Estimates from a network trained on simulations for possibly hypothetical materials (not first-principles results)

Calculations on a Ba3SnO(100) [Pm-3m]/BaTiO3(100) [P4mm] stack with ML-r2SCAN+rVV10 with HSE06 band edges (remark: this method failed a lab check) yield a φ_Bn of 0.08 eV. With ML-r²SCAN, we obtain for a dilute Rh solute in body-centered cubic Tc a ΔH_sol (elemental solute reference) of -0.34 eV. With ML-r²SCAN, we obtain for KAg3Te2 (space group C2/m) an optical dielectric constant of 8.3. With ML-r2SCAN, quasi-harmonic to first order, we obtain for RbKSiO3 (space group C2/m, monoclinic) a mean linear thermal expansion coefficient at room temperature from r2SCAN of 21.5 10⁻⁶/K. With ML-GGA-PBEsol, we obtain for Zr5Ge4 (space group P63/mcm, hexagonal) a bulk elastic modulus of 135 GPa. Calculations on melt-quenched amorphous Al0.41Ba0.33Si0.26O1.47 with ML-r2SCAN with HSE06's shift (remark: a learned potential made the glass; this method failed a lab check) yield a predicted optical band gap (Tauc) of 5.74 eV. With ML-r²SCAN, we obtain for Na2N2O4 (space group P21/c) an ε(0) of 4.65. With ML-r2SCAN with HSE06 band edges, we obtain for V2C on BeTe(001) (remark: this method failed a lab check) a φ_Bn of 1.90 eV. With ML-HSE06 + spin-orbit coupling, we obtain for the GaSb/In0.75Al0.25As interface, coherently strained to (001)-oriented InP (remark: this method failed a lab check) a conduction band step from GaSb to In0.75Al0.25As of -0.70 eV. Calculations on the (010) surface of MgPt2Ge (space group Pnma) with ML-r2SCAN+rVV10 yield a surface energy per unit area of 1.39 J/m^2. Calculations on melt-quenched amorphous silicon yttrium boron oxynitride (Y/(Si+Y+B) = 0.24, B/(Si+Y+B) = 0.09, N/(N+O) = 0.42) with ML-r2SCAN+rVV10 (remark: a learned potential made the glass) yield an elastic modulus of 122 GPa. With ML-r²SCAN, we obtain for the (01-14) face of Al2Hf4N3 (space group P-3m1, trigonal) a work function Φ of 3.27 eV. Calculations on a neutral O vacancy in Ce2Y2UO10 (space group R-3m) (O-rich) with ML-r²SCAN yield a formation energy E_f of 3.40 eV. With ML-r²SCAN, we obtain for Tl2Ag2ZrS4 (space group C2/m, monoclinic) (at 300 K) a lattice thermal conductivity κ_l in the absence of isotopic disorder of 0.55 W/mK. With ML-r2SCAN+rVV10, we obtain for amorphous Si91Mg9 oxynitride with 5% N (remark: a learned potential made the glass) a formation energy relative to the pure elements of -2.84 eV/atom. Calculations on the Ir(001)–berlinite-type AlPO4(10−12) interface with ML-r2SCAN+rVV10 with HSE06 band edges yield a φ_Bn of 3.45 eV.